# Surrogate-model predictions for real and hypothetical materials (not simulated directly)

[ML-DFT-r2SCAN] Re3CN(0001) surface [P-3m1]: surface energy = 1.61 J/m²
[ML-r2SCAN+rVV10] Sr9Sn2PbSe9S3 [C2/m]: mean lattice thermal conductivity with one isotope of each element at 300 K by the Boltzmann equation in r2SCAN = 1.47 W/(m K)
[ML-DFT-r2SCAN] body-centered cubic Nb, single silver impurity atom: heat of solution from its element = 0.70 eV
[ML-r2SCAN+rVV10] Pb (111)/single-layer MoSe2 contact: unrelaxed work of separation = 0.43 J/m²
[ML-DFT-r2SCAN] Ag2CdGeSeS3(1 0 0) surface [Cm], from the bulk band edges: ionization potential = 5.39 eV
[ML-PBE0] NaLiCa2B2O6 [Cc] (remark: without LO-TO splitting): top optical phonon = 1347 cm⁻¹
[ML-r2SCAN+rVV10] Tl2BeSnI4 [C2/m]: hole mass = 0.54 m_e
[ML-HSE06 + spin-orbit coupling] AlSb0.4375As0.5625/In0.5625Al0.4375As0.25P0.75 heterojunction grown on InP(110) (remark: this method failed a lab check): electron barrier from the first layer into the second = -0.25 eV